Output of a DFT surrogate (not first-principles results).

Formula, Method, Remark, Effective workfunction Φ_eff [eV]
PtTa/a-SiO2 interface, ML-r2SCAN, a learned potential made the glass; this method failed a lab check, 4.35
"Re3Mn/a-HfO2 interface, interfacial oxygen 2 nm⁻²", ML-r2SCAN, a learned potential made the glass; this method failed a lab check, 4.25
Cu3W/a-HfO2 interface, ML-r2SCAN, a learned potential made the glass; this method failed a lab check, 3.96
crystalline RuC/a-SiO2 interface, ML-r2SCAN, a learned potential made the glass; this method failed a lab check, 4.36
largely disordered MgSr/a-ZrO2 interface, ML-r2SCAN, a learned potential made the glass; this method failed a lab check, 3.45
crystalline Ta3NbN4 on amorphous Al2O3 with 2 O/nm² between them, ML-r2SCAN, a learned potential made the glass; this method failed a lab check, 4.44
Bi3Ir/a-ZrO2 interface, ML-r2SCAN, a learned potential made the glass; this method failed a lab check, 4.30
Pb3Ba/a-HfSiO4 interface, ML-r2SCAN, a learned potential made the glass; this method failed a lab check, 3.69